Values estimated by a neural network for materials that may not exist:

Calculations on amorphous Si73B14Al13 oxynitride with 65% N with ML-r²SCAN with HSE06's shift (remark: a learned potential made the glass; this method failed a lab check) yield an estimated Tauc gap of 4.84 eV.
Calculations on a dilute Hf solute in Mo [Im-3m] with ML-r²SCAN yield a heat of solution with respect to the pure elemental solute of -0.46 eV.
Calculations on amorphous Al57Si43 oxynitride with 5% N with ML-r²SCAN with HSE06's shift (remark: a learned potential made the glass; this method failed a lab check) yield an estimated Tauc gap of 5.98 eV.
Calculations on AuO2Sc [P63/mmc] with ML-r²SCAN yield a static k value of 13.8.
Calculations on Cu2S3Sn [R3m] with ML-r²SCAN yield an average linear thermal expansivity at T = 300 K of 11.7 ppm/°C.
Calculations on 1L MoS2/AuAl2(111) with ML-r²SCAN+rVV10 yield an energy per unit area to separate the interface into unrelaxed slabs of 0.72 J/m^2.
Calculations on InZr [Cmcm] with ML-r²SCAN yield an estimated band-gap energy of 0.00 eV.
Calculations on the ErBi/AlN(10-10) metal-semiconductor junction with ML-r²SCAN with HSE06 band edges (remark: this method failed a lab check; 4f levels left out) yield an electron Schottky barrier of 2.34 eV.
With ML-HSE06, we obtain for Cd4F12Fe [Immm] an estimated band-gap energy of 1.67 eV.
Calculations on amorphous Al46Si41Mn13 oxynitride with 20% N with ML-r²SCAN (remark: a learned potential made the glass) yield an estimated band gap (tail states included) of 2.91 eV.
With ML-r²SCAN+U, we obtain for Cr4Mg7 [Fd-3m] an estimated band-gap energy of 0.00 eV.
With ML-HSE06+SOC, we obtain for In0.625Ga0.375As/In0.25Al0.75As on In0.125Al0.875Sb(001) (remark: this method failed a lab check) a valence-band offset (In0.625Ga0.375As minus In0.25Al0.75As) of 0.24 eV.
Calculations on As16Be7NaSn8 [I-4] with ML-r²SCAN yield a G of 31.4 GPa.
Calculations on AgLi2Mo3O15V2 [C2] with ML-r²SCAN yield an optical dielectric constant calculated with r2SCAN of 4.67.
With ML-r²SCAN on a learned potential's paths, we obtain for Zn migration by the interstitial mechanism in ZnGeP2 [I-42d] (charge: 2, path: the easiest) a migration barrier of 0.39 eV.
Calculations on Pd(110) (Fm-3m) covered by TmOI(001) (P4/nmm) with ML-r²SCAN+rVV10 (remark: this method failed a lab check) yield a work of separation W_sep of 0.89 J/m^2.
Calculations on lithium metasilicate-structured Li2SiO3(100) with a Sc(0001) overlayer with ML-r²SCAN+rVV10 with HSE06 band edges yield an electron Schottky barrier of 1.50 eV.
With ML-r²SCAN, we obtain for a (010) slab of Al6MgSb8Si [Pmn21] an E_vac − E_VBM of 4.92 eV.
With ML-RPBE, we obtain for a (211) slab of B4Mn4Y [P2/c] an Ead of H using RPBE of -0.83 eV.
With ML-r²SCAN+rVV10, we obtain for PdS4SrZr [P21/m] a CBM effective mass of 0.69 mₑ.
With ML-HSE06, on the structure from r²SCAN+rVV10, we obtain for PPdTe [Pbcn] an ε∞ (HSE06) of 13.2.
Calculations on PbYF7 [P21/c] with ML-r²SCAN yield an estimated band-gap energy of 3.67 eV.
Calculations on Mg5Au2In4 [Cm] with ML-PBEsol yield a ρ(300 K) of 13.8 micro-ohm cm.
With ML-r²SCAN with HSE06's shift, we obtain for amorphous Ge20In50Se30 (remark: a learned potential made the glass; this method failed a lab check) an estimated Tauc gap of 0.35 eV.
With ML-r²SCAN, we obtain for a (103) slab of CoPrSi [P4/nmm] a specific surface energy of 1.26 J/m^2.
With ML-r²SCAN, we obtain for the neutral point defect v_{O} in O5Sb2Ti [C2/c] (oxygen chemical potential at its upper limit) an E_f of 3.85 eV.
With ML-r²SCAN+U, we obtain for AlBaO5U [C2/c] a CBM effective mass of 4.3 mₑ.
With ML-r²SCAN, we obtain for the neutral point defect v_{Zn} in defect spinel O8Ti3Zn2 (zinc chemical potential at its upper limit) an E_f of 6.83 eV.
With ML-r²SCAN+U, we obtain for a (101) slab of Be3Fe2O6 [I4/mmm] (from the bulk band edges) an E_vac − E_VBM of 6.25 eV.
With ML-r²SCAN+rVV10, we obtain for K2MgSiS4 [P42/mcm] a r2SCAN-BTE orientationally averaged lattice thermal conductivity at 300 K in the isotopically pure limit of 2.23 W/(m K).
Calculations on a crystalline HfWC2/a-HfO2 stack, with 4.5 O/nm² at the interface with ML-r²SCAN (remark: a learned potential made the glass; this method failed a lab check) yield an effective work function (EWF) of 3.86 eV.
Calculations on a (2-1-14) slab of GaGe3Mo2 [P3112] with ML-r²SCAN yield a specific surface energy of 1.72 J/m^2.